Machine-learning estimates (not first-principles results)

Mg2GaPN4 (Pmn21), carbon replacing nitrogen | ML-HSE (remark: further charges may be stable) | (-/0) CTL above the VBM: 1.92 eV